ML-r2SCAN meta-GGA gives Cu₃Ag/a-ZrO₂, with 2 O/nm² at the interface (remark: a learned potential made the glass; this method failed a lab check) an EWF of 4.59 eV.
ML-r2SCAN meta-GGA predicts that intermetallic ErFeIr [No. 74] has a bulk elastic modulus of 159 GPa.
ML-r²SCAN with HSE06 band edges predicts that LaNi3 on SiGe(001) (remark: this method failed a lab check) has an electron injection barrier of 0.45 eV.
ML-r²SCAN+rVV10 predicts that Ga₂GeO₅ (001) [No. 14] has an ionization potential of 8.15 eV.
ML-r²SCAN+U gives a pair of La_Mo and Mo_La antisite defects in lanthanum molybdenum oxide (La₃MoO₇) [No. 19] (charge: 0) a total energy change on exchanging the positions of two nearby atoms of 2.59 eV.
ML-r²SCAN+rVV10 gives CoBi₈IrRu₃Rh₃ [No. 59] a predicted band gap Eg of 0.00 eV.
ML-r2SCAN meta-GGA predicts that Ba₂₃P₃Pd₅ [No. 9] has a formation energy of -0.49 eV/atom.
ML-r2SCAN meta-GGA predicts that strontium iridium oxide (SrIr₂O₆) [No. 162] has a mean linear CTE at room temperature of 5.7 ppm/K.
ML-r2SCAN meta-GGA gives a neutral Co vacancy in CdCoGe [P4/nmm] (Co-rich) an energy of formation of 0.45 eV.
ML-r2SCAN meta-GGA predicts that barium zinc chromium oxide (BaZnCr₂O₈) [No. 148] (remark: without LO-TO splitting) has a highest phonon wavenumber at q = 0 (without LO–TO splitting) of 973 cm⁻¹.
ML-r²SCAN+rVV10 predicts that single-layer WSe₂ in contact with Rh(100) has an energy per unit area to separate the interface into unrelaxed slabs of 1.35 J m⁻².
ML-r²SCAN with hybrid band edges predicts that an a-Nd₀.₇Zr₀.₃O₁.₆₅/GaAs gate stack (remark: a learned potential made the glass; this method failed a lab check; 4f levels left out) has a conduction-edge offset (Nd₀.₇Zr₀.₃O₁.₆₅ relative to GaAs) of 1.87 eV.